Estimates, from a fitted model

# ML-estimated volume per atom [Å³]
C12H16Cl4N2O6Cu (P-1): 10.99
La2B5F21 (P4_12_12): 13.29
Er2Rh3Si0.98As0.02: 16.90
KAlC4O10: 14.11
Si6H5PdSO: 16.32
ErCuGe: 18.31
LaSbSF6: 16.46
CuC2H5IO4: 11.91